{"formula": "monoclinic TiTb5Al6(1 0 -1) slab", "sg": "C2/m", "xc": "ML-r2SCAN meta-GGA", "work function φ [eV]": 3.36}